A fitted model's guesses for known or invented materials (not simulated directly)

At the ML-r²SCAN level, NiCaTi₂O₆ (150) (Pmn2₁) shows an ionisation energy of 6.03 eV.

At the ML-r2SCAN with HSE06's shift level, amorphous Si88Zr12 oxynitride with 65% N (remark: a learned potential made the glass; this method failed a lab check) shows a predicted optical band gap (Tauc) of 3.69 eV.

According to ML-r2SCAN+rVV10, a-Ti₀.₆₇Ta₀.₂₈Ge₀.₀₅O₂.₁₄ (remark: a learned potential made the glass) has an energy of formation ΔE_f of -3.12 eV per atom.

At the ML-r²SCAN level, a stack with a mixed oxide of gadolinium (75%) and yttrium (25%) between amorphous SiO₂ and amorphous HfO₂ (remark: a learned potential made the glass; this method failed a lab check; the HfO2 is largely crystalline) shows a V_th shift of -0.439 V.